ML-hybrid DFT (HSE06) gives a K atom occupying a Ba lattice site in BaSi7N10 (Pc, No. 7) (remark: further charges may be stable) a transition level ε(0/−) measured from the VBM of 0.71 eV.
ML-DFT (r2SCAN) predicts that InAlGeO5 (Pbam) (at 300 K) has an isotope-pure lattice thermal conductivity (LTC) of 10.0 W m-1 K-1.
ML-DFT (r2SCAN) predicts that Li3Sc4Tl2Te9 (P-1, No. 2) has an estimated energy gap of 0.00 eV.
ML-DFT (r2SCAN) predicts that Hf4GePt3O16 (C2/m, No. 12) has a mh of 2.63 m_0.
ML-DFT (r2SCAN) predicts that Au6Al2Ge (C2/m, No. 12) has an orientation-averaged linear expansion coefficient α(300 K) of 17.4 ppm/°C.
ML-hybrid DFT (HSE06) gives LuB3O6 (P2/m) a formation energy of -2.84 eV per atom.
ML-HSE06 + SOC predicts that the GaAs–Ga0.75Al0.25P heterointerface, coherently strained to (001)-oriented InP (remark: this method failed a lab check) has a valence-band edge of the first layer above that of the second layer of 0.35 eV.
ML-hybrid DFT (HSE06) predicts that HCeScO4 (Pca2_1, No. 29) has an ion-clamped dielectric constant of 4.54.
ML-r2SCAN+rVV10 gives amorphous 33Y2O3·30Al2O3·27Bi2O3·10Sc2O3 (remark: a learned potential made the glass) a formation energy per atom of -3.00 eV per atom.
ML-r2SCAN+rVV10 predicts that CoAl(110) on Li2SiO3(100) (lithium metasilicate structure) (remark: this method failed a lab check) has a work of separation (WoS) of 0.46 J m⁻².
ML-r2SCAN+U, with HSE06's ε∞ predicts that Ta3VO6 (R3, No. 146) has a static εr of 17.7.
an ML model of a dielectric-dependent hybrid + SOC gives Na0.5Ag0.5NbO3/KNbO3 on PrScO3(001) (remark: this method failed a lab check) a conduction-band edge of the second layer above that of the first layer of -0.15 eV.
ML-r2SCAN+rVV10 predicts that Cr(110) on ZrC(110) (rock salt structure) (remark: this method failed a lab check) has a work of separation (WoS) of 4.35 J m⁻².
ML-r2SCAN+rVV10 with HSE06 band edges predicts that the YAlO3(100) (Pnma)/Zn2PdO4(100) (Imma) [spinel (110)] heterointerface, coincidence cell 2 has a valence-band edge of the film above that of the substrate of -1.19 eV.
ML-DFT (r2SCAN) predicts that a-SiO2/(Zr,Sm)Ox/a-HfO2 (Zr:Sm = 75:25 in the interlayer) (remark: a learned potential made the glass; this method failed a lab check; the HfO2 is largely crystalline) has a threshold voltage shift of -0.192 V.
ML-r2SCAN with HSE06 band edges gives a N atom occupying an O lattice site in Rb3RhO3 (Cmcm, No. 63) (remark: further charges may be stable) a transition level ε(0/−) measured from the VBM of 2.13 eV.
ML-DFT (r2SCAN) predicts that amorphous Si62Y38 oxynitride with 40% N (remark: a learned potential made the glass) has an estimated Eg (with band tails) of 3.50 eV.
ML-r2SCAN+rVV10 gives the (110) surface plane of CdSnAsP (I2_12_12_1, No. 24) a surface energy σ of 0.76 J m⁻².
ML-DFT (r2SCAN) gives Sn and Si on each other's sites in ZrSnSiO6 (Pna2_1, No. 33) (charge: 0) an E_f (close antisite pair) of 1.24 eV.
ML-r2SCAN with HSE06 band edges predicts that a Mo atom occupying an As lattice site in CaAs2O6 (P-31m, No. 162) (under the most favorable growth conditions for the defect) (remark: further charges may be stable) has an E_form (EF at midgap) of 1.32 eV.
ML-DFT (r2SCAN) predicts that Sr3Ag4Ge4 (Immm, No. 71) has a plasma frequency of 3.87 eV.
ML-hybrid DFT (HSE06) predicts that Cs2ZrF6 (cesium hexafluorozirconate) (P4/mnc, No. 128) has an ion-clamped dielectric constant of 2.17.
ML-r2SCAN with HSE06 band edges predicts that a C atom occupying an O lattice site in La4Al2O9 (P2_1/c, No. 14) (under the most favorable growth conditions for the defect) (remark: further charges may be stable) has an E_form (EF at midgap) of 3.07 eV.
ML-DFT (r2SCAN) predicts that ordered Mg0.5Zn0.5Br2 (Cmcm, No. 63) has a conduction-band effective mass of 0.34 m_0.
ML-DFT (r2SCAN) predicts that the (110) surface of VS2 (Pbcn) has a workfunction of 5.78 eV.
ML-DFT (r2SCAN) predicts that BaTiOF4 (Pbcm) has a B0 of 64 GPa.
ML-r2SCAN with HSE06 band edges predicts that the S self-interstitial in Tl2S3 (thallic sulfide) (C2/c, No. 15) (under the most favorable growth conditions for the defect) (remark: further charges may be stable) has an E_form (EF at midgap) of 0.56 eV.
ML-r2SCAN+rVV10 gives CuPd(110) deposited on CoSi(110) (remark: this method failed a lab check) a work of separation (WoS) of 3.44 J m⁻².
ML-r2SCAN+rVV10 gives the (102) surface plane of Y2Bi3Sb3Se12 (P-42m, No. 111) a surface energy σ of 0.44 J m⁻².
ML-r2SCAN+rVV10 gives a-Hf0.93La0.04Al0.03O0.824N0.761 (remark: a learned potential made the glass) a formation energy per atom of -2.73 eV per atom.
ML-r2SCAN+U and HSE06 gives Sr2CrSbO6 (Fm-3m, No. 225) a static εr of 16.4.
ML-DFT (r2SCAN) predicts that Ba14Mg9Ga28CuPd21 (C2, No. 5) has a plasma frequency of 2.47 eV.